monoclinic Cs3Ba3V6Fe2O16 (space group #12) was studied in ML-r2SCAN meta-GGA, where its valence-band separation E_v1 − E_v2 within the VBM spin channel equals 0.03 eV.